Estimates, from a fitted model

# ML-estimated formation enthalpy [eV/atom]; ML-estimated thermal conductivity [W/(m K)]
Bi6 Hg2 Te12 Zn1 is -0.22 0.60
F4 H3 Na1 is -2.04 2.7
SnTeO2 is -1.24 22
Hf1 S6 Si2 (P-3m1, trigonal) is -1.12 3.8
AuIn3 is -0.15 36
Au3 Ti1 is -0.33 22
TcTe2 (technetium ditelluride) (P2_1/c, monoclinic) is -0.24 4.5
MnGa4O7 is -2.24 5.9
RbPtF3 is -1.94 2.9
TmBr3 (thulium bromide) is -2.16 1.3
Cl7 Mg3 Rb1 is -2.23 1.3
Nd2Ge2O7 (neodymium pyrogermanate) is -2.90 2.2
Ba1 Cl6 Hf1 is -2.46 0.9
Cs2NaCeBr6 (Fm-3m) is -2.16 0.58
Sn3 Ta5 is -0.16 6.6
Be1 I4 Rb2 is -1.33 0.56